Learned estimates of DFT results (not calculations)

With ML-r2SCAN+rVV10, we obtain for amorphous Si₀.₃₉Hf₀.₃₈K₀.₂₃O₀.₆₆₂N₀.₆₆₂ (remark: a learned potential made the glass) a Young's modulus of 102 GPa. With ML-r2SCAN+rVV10, we obtain for amorphous Si₄₆Se₂₁Te₃₃ (remark: a learned potential made the glass) a Young's modulus of 25.2 GPa. With ML-r2SCAN+rVV10, we obtain for amorphous Ba51Si28Fe21 oxide (remark: a learned potential made the glass) a Young's modulus of 50.0 GPa. With ML-r2SCAN+rVV10, we obtain for amorphous As₅Te₅₂Se₄₃ (remark: a learned potential made the glass) a Young's modulus of 16.7 GPa. With ML-r2SCAN+rVV10, we obtain for amorphous 33.3In₂O₃-42.7SnO₂-24SiO₂ (mol%) (remark: a learned potential made the glass) a Young's modulus of 104 GPa. With ML-r2SCAN+rVV10, we obtain for amorphous 55.3SiO₂-31.9TiO₂-6.4Al₂O₃-6.4ZrO₂ (mol%) (remark: a learned potential made the glass) a Young's modulus of 75 GPa. Calculations on amorphous In32Ga31Au28Pb9 oxide with ML-r2SCAN+rVV10 (remark: a learned potential made the glass) yield a Young's modulus of 77 GPa. With ML-r²SCAN, we obtain for amorphous Co₃₃Fe₅₂B₁₅ (remark: a learned potential made the glass; the modulus is about 15% above a fully relaxed glass's) a Young's modulus of 168 GPa. Calculations on amorphous As37Mg25Zn22Sc16 oxide with ML-r2SCAN+rVV10 (remark: a learned potential made the glass) yield a Young's modulus of 91 GPa. Calculations on amorphous Fe₇₉P₁₂Ti₉ with ML-r²SCAN (remark: a learned potential made the glass; the modulus is about 15% above a fully relaxed glass's) yield a Young's modulus of 142 GPa. Calculations on amorphous 42.9Ta₂O₅-47.1CaO-10ZnO (mol%) with ML-r2SCAN+rVV10 (remark: a learned potential made the glass) yield a Young's modulus of 85 GPa. With ML-r2SCAN+rVV10, we obtain for amorphous 57TiO₂-43ZrO₂ (mol%) (remark: a learned potential made the glass) a Young's modulus of 131 GPa. With ML-r2SCAN+rVV10, we obtain for amorphous 40.3In₂O₃-21B₂O₃-38.7ZnO (mol%) (remark: a learned potential made the glass) a Young's modulus of 93 GPa. Calculations on amorphous Hf₀.₈₄Ti₀.₁₆O₁.₅₃N₀.₃₁₃ with ML-r2SCAN+rVV10 (remark: a learned potential made the glass) yield a Young's modulus of 155 GPa. With ML-r2SCAN+rVV10, we obtain for amorphous Ba49La33Ge10Ta8 oxide (remark: a learned potential made the glass) a Young's modulus of 52.3 GPa. With ML-r2SCAN+rVV10, we obtain for amorphous Ge59Se41 (remark: a learned potential made the glass) a Young's modulus of 40.7 GPa. With ML-r2SCAN+rVV10, we obtain for amorphous C₅₆H₃₃B₁₁ (2.462 g/cm3) (remark: a learned potential made the glass) a Young's modulus of 375 GPa. Calculations on amorphous Si60Ca23P17 oxide with ML-r2SCAN+rVV10 (remark: a learned potential made the glass) yield a Young's modulus of 60 GPa. With ML-r2SCAN+rVV10, we obtain for amorphous 48In₂O₃-31.5SiO₂-9.4Ga₂O₃-11SnO₂ (mol%) (remark: a learned potential made the glass) a Young's modulus of 100 GPa. With ML-r2SCAN+rVV10, we obtain for amorphous 56ZrO₂-32SnO₂-12SiO₂ (mol%) (remark: a learned potential made the glass) a Young's modulus of 124 GPa. With ML-r2SCAN+rVV10, we obtain for amorphous H34Fe47N19 at 2.236 g/cm³ (remark: a learned potential made the glass) a Young's modulus of 159 GPa. With ML-r2SCAN+rVV10, we obtain for amorphous Ge₅₂Te₁₈Se₃₀ (remark: a learned potential made the glass) a Young's modulus of 31.7 GPa. With ML-r2SCAN+rVV10, we obtain for amorphous C₈₁Ti₁₂N₇ (3.176 g/cm3) (remark: a learned potential made the glass) a Young's modulus of 584 GPa. Calculations on amorphous As₃₇Se₄₄Te₁₉ with ML-r2SCAN+rVV10 (remark: a learned potential made the glass) yield a Young's modulus of 16.0 GPa.